formula; space group; system; method; remark; result
TcMnCr; P6̄2m, No. 189; -; ML-r²SCAN; -; bulk modulus K 153 GPa
Hf₅Si₃ (0001)/MoO₃ (100) Schottky contact; -; -; ML-r2SCAN+rVV10 with HSE06 band edges; this method failed a lab check; φBn 0.2 eV
amorphous As28Te72; -; -; ML-r2SCAN+D3; a learned potential made the glass; formation energy per atom 0.1 eV atom⁻¹
BeInAl₂AsSe₃S; P1, No. 1; -; ML-r²SCAN; -; predicted band-gap energy 2.5 eV
SrGa2P2; R-3m; (10-14) surface; ML-r²SCAN; -; ionisation energy 3.1 eV
YRh₅ on β-Ga₂O₃ (100); -; -; ML-r²SCAN; -; specific interface energy γi -0.6 J/m^2
hexagonal C (0001)/CuAlS₂ (101) Schottky contact; -; -; ML-r2SCAN+rVV10 with HSE06 band edges; this method failed a lab check; φBn 1.3 eV
SrIn₁₀Ag₂S₁₆; Immm, No. 71; -; ML-PBEsol; -; rigidity modulus 25 GPa
β-Ga₁.₇₅Al₀.₂₅O₃–β-Ga₂O₃ heterointerface on β-Al₁.₂₅Ga₀.₇₅O₃(001); -; -; an ML model of a dielectric-dependent hybrid with spin–orbit coupling; this method failed a lab check; conduction band offset (β-Ga₂O₃ relative to β-Al₀.₂₅Ga₁.₇₅O₃) -0.2 eV
YSi on diamond (110); -; -; ML-r²SCAN; -; specific interface energy γi 3.7 J/m^2
P-62m TaN(10-10) on F-43m BP(111)B, fit 2; -; -; ML-r2SCAN+rVV10; this method failed a lab check; work of separation (WoS) 3.8 J/m^2
amorphous Y58Zr21Nb12Ti9 oxide; -; -; ML-r2SCAN+rVV10; a learned potential made the glass; elastic modulus 119 GPa
Al (111)–single-layer HfSe₂ interface; -; -; ML-r2SCAN+rVV10 with HSE06 band edges; this method failed a lab check; φBn 0.2 eV
K2CO3; C2/c; interstitial H; ML-r2SCAN with HSE06 band edges; further charges may be stable; donor level (0/+) above Ev 3.1 eV
NdBiTe3; Pm; -; ML-r²SCAN; 4f levels left out; predicted band-gap energy 1.1 eV
TlBa₂LaCu₂O₇; P4/mmm, No. 123; -; ML-HSE06; -; high-frequency relative permittivity 5.0
film of amorphous Hf₀.₈Ti₀.₂O₁.₂₂N₀.₅₂ on InSb; -; -; ML-r2SCAN with hybrid band edges; "a learned potential made the glass; this method failed a lab check"; conduction-edge offset (Hf₀.₈Ti₀.₂O₁.₂₂N₀.₅₂ relative to InSb) 2.2 eV
Tm₂GeSi; P2₁/m, No. 11; -; ML-r²SCAN; -; rigidity modulus 68 GPa
thallium antimony sulfide; R3̄m, No. 166; -; ML-r2SCAN+rVV10; -; bulk modulus K 49 GPa
Ba₃SrMg₂Ag₁₆Sb₆; Pnnm, No. 58; -; ML-r²SCAN; -; ΔHf -0.4 eV atom⁻¹
glassy (ZnO)₀.₆₅(MgO)₀.₂₂(TiO₂)₀.₁₃; -; -; ML-r2SCAN+rVV10; a learned potential made the glass; density ρ 4.8 g cm⁻³
glassy (In₂O₃)₀.₄₄₉(SnO₂)₀.₃₁₉(WO₃)₀.₂₃₂; -; -; ML-r2SCAN+rVV10; a learned potential made the glass; elastic modulus 100 GPa
Al₃Tl₂Mo₂W₃N₂₀; P2₁/c, No. 14; (101) surface plane; ML-r2SCAN+U; -; E_surf 0.7 J/m^2
Ag₂MgGa₂S₅; Cm, No. 8; -; ML-r²SCAN; -; ε∞ (r2SCAN) 5.7
magnesium metasilicate; R3̄, No. 148; H interstitial; an ML model of the study of a defect (r2SCAN, against HSE06's band edges); further charges may be stable; E_f(defect) at EF = (EV + EC)/2 for the most favorable chemical potentials 2.2 eV
Cu₃GaAl₁₀O₁₈; C2/m, No. 12; -; an ML model of an optimally tuned hybrid with spin-orbit coupling; -; predicted band-gap energy 4.8 eV
Ca₄In₂Ag₇Sb₇Te₁₂; Pnma, No. 62; Sb vacancy diffusion, ion charge: 1, path: the easiest; ML-r2SCAN on a learned potential's paths; -; migration barrier 0.9 eV
PbTiO₃–NaNbO₃ heterointerface on PbTiO₃(001); -; -; an ML model of a dielectric-dependent hybrid with spin–orbit coupling; this method failed a lab check; valence band offset (PbTiO₃ relative to NaNbO₃) 1.1 eV
HfPd2; P6/mmm; (11-24) surface; ML-RPBE; -; Cl adsorption energy (RPBE) -2.0 eV
YAs₃O₉; Cc, No. 9; 300 K; ML-r2SCAN+U; -; isotopically pure lattice thermal conductivity 1.1 W/(m·K)
Gd4Te4Ir3Rh; Pnma; -; ML-r²SCAN; -; bare plasma frequency ωpl 1.7 eV
Mg; Fm-3m; dilute V solute; ML-r²SCAN; -; impurity solution energy relative to its pure element 0.9 eV